Estimated by a model fitted to DFT

Crystal  Method  Remark  W_sep [J/m²]
Ce(111) coating on baddeleyite-type ZrO₂(001)  ML-predicted r2SCAN+rVV10  this method failed a lab check: a work of adhesion's change between two substrates  2.1
ZrAl₃(001) deposited on ZnSe₂(100)  ML-predicted r2SCAN+rVV10  this method failed a lab check: work of separation  2.02
BaSnO₃(100) deposited on AlGaAs₂(100) [zincblende (110)]  ML-predicted r2SCAN+rVV10  -  1.65
Fm-3m ScAs(100) on P4/nmm TmOI(001)  ML-predicted r2SCAN+rVV10  this method failed a lab check: work of separation  0.47
Fm-3m Cu(110) on P4/mbm Hf3Si2(100)  ML-predicted r2SCAN+rVV10  -  3.91
TiGa₃(001) deposited on GaAs(100)  ML-predicted r2SCAN+rVV10  this method failed a lab check: work of separation  1.79
VB₂(101̄1) deposited on LaCd(100)  ML-predicted r2SCAN+rVV10  -  2.87
Ta₃Al₂C(100) deposited on ZrSi₂(010)  ML-predicted r2SCAN+rVV10  -  3.91
TaO₂(110) deposited on Ba₂ZnBi₂(010)  ML-predicted r2SCAN+rVV10  this method failed a lab check: work of separation  0.83
InTe(110) deposited on Ti₃InN(100)  ML-predicted r2SCAN+rVV10  -  1.96
Pnma Cr3C2(001) on R3m MoS2(0001)  ML-predicted r2SCAN+rVV10  this method failed a lab check: work of separation  1.73
P63/mmc Tm(0001) on Pm-3m CsAu(110)  ML-predicted r2SCAN+rVV10  this method failed a lab check: work of separation  1.35
Si₃Ge(112) [diamond structure (110)] deposited on SnTe(110)  ML-predicted r2SCAN+rVV10  -  1.06
Im-3m K(110) on P6/mmm ThIr5(10-10)  ML-predicted r2SCAN+rVV10  -  1.67
NaScO₂(0001) deposited on Be₂C(111)  ML-predicted r2SCAN+rVV10  -  0.36
TaAs(101) deposited on V(110)  ML-predicted r2SCAN+rVV10  -  4.18
R-3m Bi(01-12) on Cmc21 Cs2S3(110)  ML-predicted r2SCAN+rVV10  this method failed a lab check: work of separation  0.24
Ag(001) coating on MgGa₂O₄(001)  ML-predicted r2SCAN+rVV10  this method failed a lab check: a work of adhesion's change between two substrates  0.82
CoSi₂(111) deposited on ZnF₂(100)  ML-predicted r2SCAN+rVV10  this method failed a lab check: work of separation  0.57
Fddd TiSi2(010) on P42/mnm MnF2(100)  ML-predicted r2SCAN+rVV10  this method failed a lab check: work of separation  0.88
Li(100) deposited on Ba₂ZrO₄(001)  ML-predicted r2SCAN+rVV10  this method failed a lab check: work of separation  0.78
Mo₂N(100) deposited on HfS₃(001)  ML-predicted r2SCAN+rVV10  this method failed a lab check: work of separation  1.57
AgCu₂PS₄(010) deposited on CaZnF₄(101)  ML-predicted r2SCAN+rVV10  -  0.46
YGe₃(010) deposited on V₈N(100)  ML-predicted r2SCAN+rVV10  -  4.42
P63/mmc Ta2GaC(0001) on Cmc21 ZrGeTe4(010)  ML-predicted r2SCAN+rVV10  this method failed a lab check: work of separation  2.07
trigonal SiO₂(011̄1) deposited on InAs(110)  ML-predicted r2SCAN+rVV10  -  0.48
Sn(110) deposited on ScN(100)  ML-predicted r2SCAN+rVV10  this method failed a lab check: work of separation  0.69
La(111) coating on ZnGa₂O₄(001)  ML-predicted r2SCAN+rVV10  this method failed a lab check: a work of adhesion's change between two substrates  2.02
Pt₃Si(111̄) deposited on NbSi₂(0001)  ML-predicted r2SCAN+rVV10  -  3.95
CuAlTe₂(110) deposited on Te(101̄0)  ML-predicted r2SCAN+rVV10  -  0.47
Zn(0001) coating on LaGaO₃(120)  ML-predicted r2SCAN+rVV10  this method failed a lab check: a work of adhesion's change between two substrates  0.75
Cr(110) coating on BaO-terminated BaTiO₃(001)  ML-predicted r2SCAN+rVV10  this method failed a lab check: a work of adhesion's change between two substrates  0.88